Estimates, from a fitted model

Likewise, Al2CdNi5 possesses an ML-estimated Debye characteristic temperature of 407 kelvins.